Estimates for ideal, clean interfaces

Compound, Theory, Remark, Result
P6₃/m Si₃N₄(0001) on top of P3̄m1 SrMg₂As₂(0001), ML-r²SCAN+rVV10, -, work of separation per unit area 2.52 J/m²
Pm3̄m TmTl(110) on top of Pbcn CaNb₂O₆(100), ML-r²SCAN+rVV10, this method failed a lab check: work of separation, work of separation per unit area 1.56 J/m²
P6/mmm HfB2(0001) on P63/mmc Be(0001), ML-r²SCAN+rVV10, -, work of separation per unit area 4.34 J/m²
Fm3̄m Rh(100) on top of Pnma IrSi(011), ML-r²SCAN+rVV10, -, work of separation per unit area 4.22 J/m²
P6/mmm ZrB₂(0001) on top of P4/mbm Hf₃Si₂(110), ML-r²SCAN+rVV10, -, work of separation per unit area 6.57 J/m²
R3̄m Bi(011̄5) on top of F4̄3m ZnSe(110), ML-r²SCAN+rVV10, this method failed a lab check: work of separation, work of separation per unit area 0.34 J/m²
P6₃/mmc Mo₂GaC(0001) on top of Fm3̄m ZrO₂(111), ML-r²SCAN+rVV10, this method failed a lab check: work of separation, work of separation per unit area 1.84 J/m²
CuZn(110)/Nb₂O₅(110), ML-r²SCAN+rVV10, this method failed a lab check: a work of adhesion's change between two substrates, interface separation energy 0.88 J/m²
P4/mmm TiAl(001) on top of P6₃/mmc Ti₃Al(0001), ML-r²SCAN+rVV10, -, work of separation per unit area 4.27 J/m²
P6₃/mmc Ru(0001) on top of Im3̄m Li(111), ML-r²SCAN+rVV10, -, work of separation per unit area 2.44 J/m²
Fm-3m ThO2(110) on Pn-3m SiC2N4(110), ML-r²SCAN+rVV10, -, work of separation per unit area 0.65 J/m²
I4/mmm CsAuCl₃(112) on top of Fm3̄m Cs₂PbCl₆(110), ML-r²SCAN+rVV10, -, work of separation per unit area 0.16 J/m²